Predictions of a model fitted to DFT for materials that may not exist:

amorphous AlYON (24.3 at.% Al, 20.7 at.% Y, 29.7 at.% O and 25.3 at.% N)
functional: ML-r2SCAN+rVV10
remark: a learned potential made the glass
elastic modulus (E): 135 GPa